Every entry in this file is a machine-learned estimate of what the listed functional would return, not a calculated or measured result. Some random noise has been added.

What does estimated HSE06 give for the association energy (energy released on pairing, with all species neutral) of a single Li atom replacing Ga directly beside a single Co interstitial in GaAs (F-43m)? 2.02 eV.
Estimated HSE06 predicts the pair stabilization energy (energy saved by combining two neutral defects into a neutral complex) for one Ag atom in an interstitial position and Li at an interstitial site on neighbouring sites in crystalline InGaZnO4, with Ga and Zn ordered in rows to be about 0.66 eV.
Note that the estimated HSE06 binding energy (cost of moving the two defects far apart, all species neutral) for a complex of the C monovacancy and Zn on the C sublattice at nearest-neighbour separation in C is about 7.2 eV.
The estimated HSE06 prediction for the binding energy (drop in energy from two distant neutral defects to one neutral pair) of the centre in fluorite CeO2 resulting from the capture of an interstitial Hf atom by a vacancy on the Ce sublattice is 8.7 eV.
According to estimated HSE06, the pairing energy (isolated neutral defects minus neutral pair, positive if bound) for the nearest-neighbour pair of an adsorbed Pd atom and a single Re atom replacing Mo in monolayer MoS2 equals 1.8 eV.
Method: estimated HSE06; property: pair dissociation energy (energy needed to split the neutral pair into isolated neutral defects); structure: the nearest-neighbour pair of an extra C atom between lattice sites and the Si-on-N substitution in BN (P63/mmc); value: about 5.2 eV.
The short answer is that the estimated HSE06 neutral-pair binding energy for interstitial C paired with Mn on the Mo sublattice at nearest-neighbour distance in MoS2 (P63/mmc) is 0.9 eV.
Estimated binding energy (drop in energy from two distant neutral defects to one neutral pair) for the nearest-neighbour pair of Cd at a site normally held by Ga and one La atom in place of a host In atom in InGaZnO4 (estimated HSE06): 0.2 eV.
The entry for substitutional P on the O site adjacent to substitutional P on the O site in ZrO2 (remark: all defects neutral) records the estimated HSE06 defect-defect binding energy as 0.78 eV.
